Estimates for ideal, clean interfaces

ML-r2SCAN+rVV10 run on P63/mmc Mg(0001) on P63/mmc Tc(10-10) finished: ideal work of separation = 2.9 J/m^2
ML-r2SCAN+rVV10 run on CaO(100)/Li2ZrF6(10-10) finished: ideal work of separation = 0.8 J/m^2